These notes report only estimates from a machine-learned model of what the named methods would give, not calculations or measurements. Some random noise has been added.

Question: For BaO-ended cubic perovskite-type BaSnO3(001) covered first with 1/2 ML of B and then with Ru(0001) (remark: not checked against measurements), what is the relaxed work of separation (impurity left on the energetically preferred surface) in ML-r2SCAN? Answer: about 2.48 J/m2.
With the ML-HSE06 functional, the neutral-pair binding energy (positive when the pair is more stable than its separate neutral parts) for the nearest-neighbour configuration of one Be atom in place of a host Si atom and a single C atom replacing Si in SiGe (F-43m) works out to about 0.2 eV.
The ML-HSE06 result for the stepwise interstitial binding energy of a monovacancy with four S substituted in its first shell in Ge with the F_i defect attached (remark: all defects neutral) is 1.5 eV.
The ML-HSE06 value of the pairwise binding energy for an extra Ag atom between lattice sites in the first coordination shell of the H-on-O substitution in rock-salt MgO (remark: all defects neutral) is 5.4 eV.
The ML-HSE06 prediction for the trap binding energy (last interstitial only, all species neutral, positive if trapped) of an extra Co atom between lattice sites trapped by a monovacancy with two In substituted in its first shell in Si (Fd-3m) is 1.93 eV.
For the TaPt2/Si(001) heterointerface hosting the W interstitial (remark: an idealized interface), the bulk-to-interface transfer energy (dopant energy at the best interface site minus that in the semiconductor) at the ML-r2SCAN level of theory is about -2.0 eV.
We report the ML-HSE06 binding energy (drop in energy from two distant neutral defects to one neutral pair) for a vacant Te site in CdTe after capturing an interstitial H atom as about 2.10 eV.
ML-HSE06 predicts the pair binding energy for an interstitial O atom and Sc at a site normally held by Si in adjacent positions in the SiGe (F-43m) lattice (remark: all defects neutral) to be 0.9 eV.
As for the 1NN complex of B occupying one Ga site with Cd substituting for Ga in zinc-blende GaP, the pair stabilization energy (energy saved by combining two neutral defects into a neutral complex) with ML-HSE06 comes out at 0.76 eV.
If ML-r2SCAN is used for the Al(001)-on-rutile-type TiO2(110) interface carrying 13.6 atoms/nm² of N (remark: not checked against measurements), the resulting interfacial work of separation is 1.7 J/m².
For a complex of a single Sn atom replacing Sc and the S_O substitutional defect at nearest-neighbour separation in Sc2O3, ML-HSE06 gives the binding energy (separated minus paired, all defects neutral) as -0.34 eV.
The entry for a pair of adjacent defects in bixbyite Sc2O3 comprising one Ta atom in place of a host Sc atom and Bi on the Sc sublattice (remark: all defects neutral) records the ML-HSE06 pairwise binding energy as about 0.9 eV.
